* ordered Hf$_{0.75}$Zr$_{0.25}$As$_{2}$O$_{7}$ (P3$_{1}$21), As$_{\mathrm{Zr}}$ defect: ML-HSE06 (remark: further charges may be stable) transition level above valence band (0/-1) 2.74 eV
* Lu6 O12 Sc1 Y1 (Ia-3), Mg$_{\mathrm{Lu}}$ defect: ML-HSE06 (remark: further charges may be stable) transition level above valence band (0/-1) 0.71 eV
* Be3 Cs2 Se4 (Ibam), Vac$_{\mathrm{Cs}}$ defect: ML-HSE06 (remark: further charges may be stable) transition level above valence band (0/-1) 0.38 eV
* In3AlP4 (P-43m), interstitial P: ML-HSE06 (remark: further charges may be stable) transition level above valence band (0/-1) 1.43 eV
* Bi1 Ga1 Te1 (Cm), N$_{\mathrm{Te}}$ defect: ML-r²SCAN+rVV10 with HSE06 band edges (remark: further charges may be stable) transition level above valence band (0/-1) 0.13 eV
* Li4 Sb2 Sr1 (R-3m), Ag$_{\mathrm{Sr}}$ defect: ML-DD-RSH-CAM (remark: further charges may be stable) transition level above valence band (0/-1) 0.02 eV
* ZnBe2Te3 (C2/c), Te on Be's site: ML-r²SCAN+rVV10 with HSE06 band edges (remark: further charges may be stable) transition level above valence band (0/-1) 1.23 eV
* ordered Ga$_{0.5}$In$_{0.5}$P (R3m), Vac$_{\mathrm{P}}$ defect: ML-r²SCAN with HSE06 band edges (remark: further charges may be stable) transition level above valence band (0/-1) 1.03 eV
* Er1 N3 O6 Sc2 Zn6 (Cmc2$_{1}$), N$_{\mathrm{O}}$ defect: ML-HSE06 (remark: further charges may be stable; 4f levels left out) transition level above valence band (0/-1) 0.66 eV
* Be1 Cd3 Te4 (I-42m), Cu$_{\mathrm{Cd}}$ defect: ML-HSE06 (remark: further charges may be stable) transition level above valence band (0/-1) 0.30 eV
* SrSeO4 (Pnma), Li on Sr's site: ML-r²SCAN with HSE06 band edges (remark: further charges may be stable) transition level above valence band (0/-1) 1.72 eV
* CaBr$_{2}$·6H$_{2}$O (P321), As$_{\mathrm{O}}$ defect: ML-r²SCAN+rVV10 with HSE06 band edges (remark: further charges may be stable) transition level above valence band (0/-1) 2.71 eV
* indium monoselenide (R3m), N$_{\mathrm{Se}}$ defect: ML-HSE06 (remark: further charges may be stable) transition level above valence band (0/-1) 0.27 eV
* C1 Hf2 N4 (P-3m1), Pt$_{\mathrm{Hf}}$ defect: ML-DD-RSH-CAM (remark: further charges may be stable) transition level above valence band (0/-1) 1.66 eV
* Ag1 La1 S1 Se2 Sr1 (Cmcm), F$_{\mathrm{Se}}$ defect: ML-r²SCAN+rVV10 with HSE06 band edges (remark: further charges may be stable) transition level above valence band (0/-1) 2.20 eV
* hexagonal magnesium boron nitride, Cu$_{\mathrm{Mg}}$ defect: ML-r²SCAN with HSE06 band edges (remark: further charges may be stable) transition level above valence band (0/-1) 1.62 eV